Neural-network predictions

ML-HSE06 hybrid DFT run on O7 Zn1 Zr3 in Cc (remark: without LO-TO splitting) finished: highest zone-center phonon = 779 cm⁻¹